Estimates from a network trained on simulations for possibly hypothetical materials

We ran ML-r²SCAN on Y2SiP in Cmcm and found that its product of resistivity and mean free path is 30.4 ×10⁻¹⁶ Ω m².
We ran ML-r²SCAN on monoclinic Mn₂HfZn in Cm, monoclinic and found that its density is 9.3 g/cm3.
We ran ML-r²SCAN+rVV10 and r²SCAN on triclinic AgCs₂Se₂ in P1, triclinic and found that its intensity of the strongest IR band is 91 km/mol.
When YScCu3 in Pmm2 is calculated with ML-r²SCAN, the speed of sound (longitudinal) is 4.33 km/s.